Rough figures, taken from calculations and perturbed at random

β-gallia, N_O-Ti_Ga by approximate HSE06 hybrid DFT -> binding energy for N_O• + Ti_Ga• ⇌ (N_O-Ti_Ga)•• (positive if bound) -0.48 eV
aluminium nitride, O_N-Zn_Al by approximate HSE06 hybrid DFT -> binding energy for Fermi energy at mid-gap (positive if bound) 0.96 eV
hexagonal boron nitride, arsenic hopping between interstitial positions, -1 charge state by approximate HSE06 hybrid DFT -> migration barrier in the (0 0 1) plane 0.39 eV
aluminium, tungsten–vacancy pair moving on the aluminum sublattice by approximate r2SCAN meta-GGA -> Em (3D) 2.73 eV
C [Fd-3m], S on C's site next to Si on C's site by approximate HSE06 hybrid DFT -> (2+/+) level relative to the valence band maximum 2.87 eV
α-quartz silicon(IV) oxide [P3221], Mg_Si-S_O by approximate HSE06 hybrid DFT -> (2+/0) level relative to the valence band maximum 2.96 eV
α-quartz germanium oxide, calcium hopping between interstitial positions, +2 charge state by approximate HSE06 hybrid DFT -> migration energy along [0 0 1] 0.53 eV
C-type yttrium(III) oxide, Si_Y-Zr_Y by approximate HSE06 hybrid DFT -> binding energy for Si_Y′ + Zr_Y• ⇌ (Si_Y-Zr_Y)× (positive if bound) 0.61 eV
tetragonal strontium titanium oxide [I4/mcm], Mg_Ti-Nb_Ti by approximate HSE06 hybrid DFT (remark: sensitive to the host's soft mode; the perfect host can distort, which the reference lacks; the host may rearrange around Mg_Ti(0)) -> binding energy for neutral pair from neutral constituents (positive if bound) 2.06 eV
monoclinic ordered Hf0.5Zr0.5O2 [Pc], Mg_Hf-Mg_Hf, an ordered alloy by approximate HSE06 hybrid DFT (remark: Mg_Hf–Mg_Hf(-4) can rearrange into a lower defect; Mg_Hf–Mg_Hf(-4) may not be converged) -> binding energy for Mg_Hf′′ + Mg_Hf′′ ⇌ (Mg_Hf-Mg_Hf)′′′′ (positive if bound) -0.78 eV
hexagonal lanthanum(III) oxide, molybdenum hopping between interstitial positions, +6 charge state by approximate r2SCAN meta-GGA -> migration barrier in the (0 0 1) plane 2.33 eV
cubic scandium(III) oxide [Ia-3], Mg_Sc-H_i by approximate HSE06 hybrid DFT -> (0/2-) level relative to the valence band maximum 4.19 eV